Values estimated by a neural network for known or invented materials (not first-principles results):

non-crystalline Si₀.₆Ta₀.₃₂Sr₀.₀₈O₁.₃₄N₀.₄₉ by ML-DFT (r2SCAN) (remark: a learned potential made the glass) => static k value 9.7
Sc3Ge3O11 (P-6) by ML-hybrid DFT (HSE06) => optical permittivity ε_opt 3.38
Si(110) contacted by TiRh₃ by ML-DFT (r2SCAN) => interfacial energy -1.21 J/m2
non-crystalline SnO₂-Ga₂O₃-In₂O₃-HfO₂ (molar ratio 61.5:21.2:7.1:10.3) by ML-r2SCAN with HSE06's shift (remark: a learned potential made the glass; this method failed a lab check) => predicted band gap energy by the Tauc method 2.69 eV
Rh(001) coating on MgAl₂O₄(001) (spinel structure) by ML-r2SCAN+rVV10 with HSE06 band edges => n-type Schottky barrier 3.58 eV
CaRh3Ge (Pm-3m) by ML-DFT (r2SCAN) (remark: without LO-TO splitting) => highest phonon wavenumber at q = 0 (without LO–TO splitting) 270 cm-1
Cd0.1875Mg0.8125S/In0.5625Al0.4375P on GaAs(001) by ML-HSE06 + spin-orbit coupling (remark: this method failed a lab check) => valence band step from In₀.₅₆₂₅Al₀.₄₃₇₅P to Cd₀.₁₈₇₅Mg₀.₈₁₂₅S -1.66 eV
ScRu₂Al₂₀ (Fd3̄m, #227) by ML-DFT (r2SCAN) => unscreened plasma frequency 2.54 eV
CdGeO₂ (P1, #1) by ML-hybrid DFT (HSE06) => predicted energy band gap 1.15 eV
Al₅Ir₂ (R3̄m, #166), (101̄4) face by ML-DFT (r2SCAN) => work function 4.21 eV
Sr₁₀LaInGa₆Ir₃ (P4mm, #99) by ML-DFT (r2SCAN) => E_f -0.42 eV per atom
AlGaN₂(0001) contacted by Mo₃Si by ML-r2SCAN with HSE06 band edges (remark: this method failed a lab check) => n-type Schottky barrier 1.60 eV
Rb₂TlAsO₃ (P2₁3, #198) by ML-DFT (r2SCAN) (remark: without LO-TO splitting) => highest phonon wavenumber at q = 0 (without LO–TO splitting) 774 cm-1
Rb₂BaBe₂S₄ (C2/m, #12) by ML-r2SCAN+rVV10 => E_f -1.56 eV per atom
Cs₂Cr(NO₃)₅ (P3₂21, #154) by ML-r2SCAN+U => shear modulus G 6.1 GPa
bcc molybdenum, dilute Zr impurity by ML-DFT (r2SCAN) => solution energy referenced to the solute's elemental chemical potential -0.18 eV
tetragonal Bi₂OS₂(001) covered by chalcopyrite CuAlTe₂(001) by ML-r2SCAN+rVV10 with HSE06 band edges => valence band step from Bi₂OS₂ to CuAlTe₂ -0.17 eV
Ba₆TiS₈ (Fm3̄m, #225) by ML-DFT (r2SCAN) => ε(0) 18.8
CaMn6Fe13Ge9 (R-3m) by ML-DFT (r2SCAN) => E_f -0.10 eV per atom
Mg6Ir5In (Cmmm) by ML-DFT (r2SCAN) => unscreened plasma frequency 4.77 eV
non-crystalline Se₇₁Ga₂₅Sb₄ by ML-r2SCAN+D3 (remark: a learned potential made the glass) => predicted energy gap excluding band tails 1.31 eV
Ga₄N₃As (I4̄2m, #121) by ML-hybrid DFT (HSE06) => predicted energy band gap 1.42 eV
Nd₅Co₁₉B₆ (P6/mmm, #191), B vacancy hopping, path: the easiest by ML-r2SCAN on a learned potential's paths => migration energy ΔE_m 2.25 eV
non-crystalline S₇₆Ga₂₄ by ML-r2SCAN+D3 (remark: a learned potential made the glass) => predicted energy gap excluding band tails 1.69 eV